Estimated by a model fitted to DFT

formula  theory  remark  result
PdCu3 (100) (Pm-3m) grown on SnTe (100) (Fm-3m)  ML-r2SCAN+rVV10  this method failed a lab check: work of separation  ideal work of separation (W_sep) 1.77 J/m^2
Al3Sc (111)–Ta2O5 (110) interface  ML-r2SCAN+rVV10  this method failed a lab check: a work of adhesion's change between two substrates  separation work 1.35 J/m^2
BaTiO3 (11-20) (R3m) grown on InGaO3 (11-20) (P6_3/mmc)  ML-r2SCAN+rVV10  -  ideal work of separation (W_sep) 1.48 J/m^2
IrO2 (100) (P4_2/mnm) grown on RbHoS2 (0001) (R-3m)  ML-r2SCAN+rVV10  this method failed a lab check: work of separation  ideal work of separation (W_sep) 0.53 J/m^2
Ga2AsP (100) (P-4m2) [zincblende (110)] grown on PbTi3O7 (100) (P2_1/m)  ML-r2SCAN+rVV10  -  ideal work of separation (W_sep) 0.93 J/m^2
Na (100) (Im-3m) grown on SiSe2 (110) (Ibam)  ML-r2SCAN+rVV10  this method failed a lab check: work of separation  ideal work of separation (W_sep) 0.89 J/m^2
Rh(001) on Mo-ended Mo3Si(110) (A15 structure)  ML-r2SCAN+rVV10  this method has passed no lab check, and failed one on pairs that react  separation work 5.58 J/m^2
Al3Sc (111)–B-terminated TiB2 (0001) interface  ML-r2SCAN+rVV10  this method has passed no lab check, and failed one on pairs that react  separation work 3.86 J/m^2
P4/mmm MnGa(001) on Pm-3n Cr3Si(100)  ML-r2SCAN+rVV10  -  ideal work of separation (W_sep) 4.4 J/m^2
K (100) (Im-3m) grown on LaRh (001) (Cmcm)  ML-r2SCAN+rVV10  -  ideal work of separation (W_sep) 0.61 J/m^2
Sr2Ta2O7 (010) (Cmcm) grown on ScPdSb (110) (F-43m)  ML-r2SCAN+rVV10  -  ideal work of separation (W_sep) 0.86 J/m^2
LaScO3 (100) (Pnma) grown on BaZnF4 (010) (Cmc2_1)  ML-r2SCAN+rVV10  -  ideal work of separation (W_sep) 1.08 J/m^2
BaZnOS (010) (Cmcm) grown on AlP (100) (F-43m)  ML-r2SCAN+rVV10  -  ideal work of separation (W_sep) 0.73 J/m^2
Mo3Si (100) (Pm-3n) grown on Zr2InN (0001) (P6_3/mmc)  ML-r2SCAN+rVV10  -  ideal work of separation (W_sep) 4.16 J/m^2
HfSiS (001) (P4/nmm) grown on LaCd (100) (Pm-3m)  ML-r2SCAN+rVV10  -  ideal work of separation (W_sep) 1.65 J/m^2
TaB (010) (Cmcm) grown on LiH (100) (Fm-3m)  ML-r2SCAN+rVV10  this method failed a lab check: work of separation  ideal work of separation (W_sep) 1.83 J/m^2